AgIn5Se8 (space group P-42m), Mg on In's site by ML-r²SCAN+rVV10 with HSE06 band edges (remark: further charges may be stable) -> (0/-) thermodynamic transition level above the valence band edge 0.2 eV